Machine-learning estimates, not calculations

With ML-HSE06, we obtain for the Nb-on-Si substitution and the S-on-C substitution side by side in 4H-SiC a defect-pair binding energy for Nb_Si(-1) + S_C(+1) → Nb_Si–S_C(0) of 1.7 eV. Calculations on interstitial Hf next to interstitial vanadium (V, which isn't a vacancy) in monoclinic HfO2 [P21/c] with ML-hybrid DFT (HSE06) (remark: shallow levels aren't counted) yield a (2+/1+) thermodynamic transition level above the valence band edge of 4.15 eV. With ML-predicted r2SCAN, we obtain for Mg in interstitial configuration [0] in Si2N2O [Cmc21] (orthorhombic) a migration barrier of 0.72 eV. Calculations on the nearest-neighbour pair of As occupying one N site and the Al monovacancy in wurtzite AlN with ML-predicted HSE06 (remark: shallow levels aren't counted) yield a thermodynamic +2/+1 level above the valence band of 1.46 eV. With ML-predicted HSE06, we obtain for Hf at a site normally held by Al and a single Be atom replacing Al side by side in α-Al2O3 a neutral binding energy of 6.43 eV. With ML-HSE06, we obtain for La on the Ga sublattice as a nearest neighbour of a single C atom replacing N in wurtzite GaN [P63mc] a binding energy (positive if they attract) (C_N(+3) + La_Ga(+1) + h⁺ → C_N–La_Ga(+5)) of 1.63 eV. Calculations on a single P atom replacing Si paired with the Fe interstitial at nearest-neighbour distance in diamond cubic Si [Fd-3m] with ML-estimated HSE06 (remark: shallow levels aren't counted) yield a +2/+1 thermodynamic level below the CBM of 0.86 eV. Calculations on the Mn_i-O_i complex in cubic BN with ML-predicted HSE06 (remark: shallow levels aren't counted) yield a ε(+1/0) − E_V of 3.77 eV. Calculations on the P_O-Si_Zr pair in monoclinic ZrO2 [P21/c] with ML-estimated HSE06 (remark: shallow levels aren't counted) yield a +3/-1 charge-state transition energy above the VBM of 2.83 eV. Calculations on a nearest-neighbor pair of the Y vacancy and Be replacing an Y atom in cubic Y2O3 with estimated HSE06 (remark: shallow levels aren't counted) yield a location of ε(0/-1) above the valence band edge of 1.68 eV.